Provenance: each value below was estimated by a machine-learned model emulating the named method, and none was calculated or measured. Some random noise has been added.

The table lists the ML-predicted HSE06 pair binding energy (> 0 is attractive) for neutral pair from neutral constituents for Se on Si's site next to interstitial Hf in diamond cubic Si (Fd-3m) as 1.2 eV.
The ML-predicted r2SCAN result for the relaxed work of adhesion of the In(101)-on-C-ended WC(0001) interface carrying 0.43 ML of carbon (remark: not checked against measurements) is 1.4 J/m².
Going by ML-predicted r2SCAN+rVV10, the relaxed separation energy per unit area for the Pt(111)/PdCoO2(01-12) interface with 6.8 boron atoms per square nanometre (remark: this method has passed no lab check, and failed one on pairs that react) should be 2.5 J/m².
For a system consisting of the Cu(111)/Li2SiO3(100) interface after the addition of sulfur at a dose of 9.4e14 cm^-2 (remark: not checked against measurements), the ML-predicted r2SCAN work of separation is 0.1 J/m².
